Output of a DFT surrogate for possibly hypothetical materials.

Within ML-r²SCAN, orthorhombic Pd4Ba3Si4 [Immm] is found to have a shear modulus of 26.6 GPa.